A fitted model's guesses for real and hypothetical materials (not simulated directly).

With ML-DFT-r2SCAN, we obtain for AlTlS2 (P63/mmc) a maximum phonon wavenumber of 447 cm⁻¹. With ML-r2SCAN+rVV10, we obtain for GeNF (Pmmn) a maximum phonon wavenumber of 934 cm⁻¹. Calculations on Y2RhSn (P21/m) with ML-DFT-r2SCAN yield a maximum phonon wavenumber of 200 cm⁻¹. With ML-DFT-r2SCAN, we obtain for InLaAu2 (Fm-3m) a maximum phonon wavenumber of 144 cm⁻¹. With ML-r2SCAN+rVV10, we obtain for CrAsSe4 (C2/m) a maximum phonon wavenumber of 281 cm⁻¹. Calculations on CaB2C2 (I4/mcm) with ML-DFT-r2SCAN yield a maximum phonon wavenumber of 1301 cm⁻¹. Calculations on PbGa2O5 (I41/amd) with ML-DFT-r2SCAN yield a maximum phonon wavenumber of 776 cm⁻¹. Calculations on Ga3Cu2Sc3 (Cmcm) with ML-DFT-r2SCAN yield a maximum phonon wavenumber of 269 cm⁻¹.